ML-HSE06 predicts that an oxygen-for-selenium substitution in wurtz-stannite MgCu2SiSe4 (remark: further charges may be stable) has a trap level Et − Ev (0/-1) of 1.91 eV. ML-r2SCAN with HSE06 band edges gives an iron-for-magnesium substitution in ZnMgSe2 (space group Pmn2_1) (remark: further charges may be stable) a trap level Et − Ev (0/-1) of 2.94 eV. ML-HSE06 predicts that a nitrogen-for-tellurium substitution in barium tritelluride (space group P-42_1m) (remark: further charges may be stable) has a trap level Et − Ev (0/-1) of 0.63 eV. ML-r2SCAN with HSE06 band edges predicts that an arsenic-for-chromium substitution in TiCrAgS4 (space group I2_12_12_1) (remark: further charges may be stable) has a trap level Et − Ev (0/-1) of 0.82 eV. ML-HSE06 predicts that an antimony vacancy defect in BiSb3Te6 (space group Cm) (remark: further charges may be stable) has a trap level Et − Ev (0/-1) of 0.00 eV. ML-HSE06 predicts that a cadmium-for-gallium substitution in gallium mononitride (space group P6_3mc) (remark: further charges may be stable) has a trap level Et − Ev (0/-1) of 0.51 eV. ML-r2SCAN with HSE06 band edges predicts that a boron-for-silicon substitution in Ga2Zr2SiO11 (space group Pmn2_1) (remark: further charges may be stable) has a trap level Et − Ev (0/-1) of 1.29 eV. ML-r2SCAN with HSE06 band edges gives an aluminum-for-tin substitution in zinc tin nitride (space group Pna2_1) (remark: further charges may be stable) a trap level Et − Ev (0/-1) of 0.06 eV. ML-HSE06 gives a potassium-for-radium substitution in Al4RaO7 (space group Pmn2_1) (remark: further charges may be stable) a trap level Et − Ev (0/-1) of 0.80 eV. ML-DD-RSH-CAM gives a lithium-for-mercury substitution in Cd3HgTe4 (space group P-43m) (remark: further charges may be stable) a trap level Et − Ev (0/-1) of 0.03 eV. ML-DD-RSH-CAM gives a tellurium vacancy defect in ZnMg3Te4 (space group P-43m) (remark: further charges may be stable) a trap level Et − Ev (0/-1) of 2.94 eV. ML-HSE06 predicts that an arsenic-for-tellurium substitution in chalcopyrite copper aluminium ditelluride (remark: further charges may be stable) has a trap level Et − Ev (0/-1) of 0.23 eV. ML-r2SCAN with HSE06 band edges gives a silicon-for-boron substitution in ZnGeB2O6 (space group R-3) (remark: further charges may be stable) a trap level Et − Ev (0/-1) of 5.22 eV. ML-DD-RSH-CAM predicts that Eu on W's site in Ag2W2O7 (space group P-1) (remark: further charges may be stable) has a trap level Et − Ev (0/-1) of 0.99 eV. ML-HSE06 predicts that an aluminum-for-titanium substitution in Ti3GeO8 (space group I-42m) (remark: further charges may be stable) has a trap level Et − Ev (0/-1) of 0.71 eV. ML-DD-RSH-CAM predicts that antisite phosphorus on the selenium sublattice in Bi4HgP4Se (space group R3m) (remark: further charges may be stable) has a trap level Et − Ev (0/-1) of 0.00 eV. ML-HSE06 gives Ca on Zn's site in Zn4P6ON12 (space group I-43m) (remark: further charges may be stable) a trap level Et − Ev (0/-1) of 4.35 eV. ML-HSE06 gives a magnesium vacancy defect in magnesium silicon arsenide (space group Pna2_1) (remark: further charges may be stable) a trap level Et − Ev (0/-1) of 0.37 eV. ML-DD-RSH-CAM gives Mg on In's site in In2AsP (space group R3m) (remark: further charges may be stable) a trap level Et − Ev (0/-1) of 0.01 eV. ML-HSE06 predicts that Cd vacancy in Li2CdSiO4 (space group Pmn21) (remark: further charges may be stable) has a trap level Et − Ev (0/-1) of 1.24 eV. ML-HSE06 predicts that W on As's site in As2S3 (space group P21/c) (remark: further charges may be stable) has a trap level Et − Ev (0/-1) of 2.06 eV. ML-r2SCAN with HSE06 band edges gives Li on Ca's site in Ba3Ca2Si2N6 (space group C2/c) (remark: further charges may be stable) a trap level Et − Ev (0/-1) of 0.48 eV. ML-DD-RSH-CAM predicts that an oxygen vacancy defect in La2CaO6 (space group P-31m) (remark: further charges may be stable) has a trap level Et − Ev (0/-1) of 3.57 eV. ML-r2SCAN with HSE06 band edges gives a lanthanum-for-aluminum substitution in AlLiS3 (space group Pnma) (remark: further charges may be stable) a trap level Et − Ev (0/-1) of 2.50 eV.